Machine-learning estimates for materials that may not exist.

When a (120)-oriented surface of Ga<sub>3</sub>AlN<sub>4</sub> (gallium aluminum nitride) [Pmn2<sub>1</sub>, orthorhombic] is calculated with ML-DFT-r2SCAN, the adsorption energy of S by r2SCAN is -0.36 eV. When a (001)-oriented surface of NdNiGa<sub>3</sub> intermetallic [Pmm2, orthorhombic] is calculated with an ML model of the study of adsorption in HSE06+D4 (starting from r2SCAN's structures), the adsorption energy of H by HSE06+D4 is -0.50 eV. We ran ML-DFT-r2SCAN on the (01-12) surface of Y4RuIr2 [R-3m] and found that its adsorption energy of H2O by r2SCAN is -0.95 eV. When a (010)-oriented surface of PdTiO<sub>4</sub> (palladium titanium oxide) [Cmmm, orthorhombic] is calculated with ML-RPBE, the adsorption energy of O by RPBE is 3.11 eV.